Machine-learning estimates, not calculations

estimated HSE gives In on Ga's site next to Mo on Ga's site in β-Ga2O3 (C2/m) a binding energy (positive if they attract) (between neutral defects) of 0 eV. ML-predicted HSE predicts that a nearest-neighbor Fe(Ga)–Ga(i) pair in wurtzite gallium nitride has a binding energy (positive if they attract) (between neutral defects) of 2.39 eV. ML-HSE predicts that interstitial Cl next to interstitial Fe in diamond cubic Si (Fd-3m) has a binding energy (positive if they attract) (Cl_i(0) + Fe_i(0) → Cl_i–Fe_i(0)) of 0.7 eV. estimated HSE gives As migration by the vacancy mechanism in La2O3 (P-3m1) (hexagonal, on O's site, paired with a vacancy of O, charge +1) a migration barrier of 1.93 eV.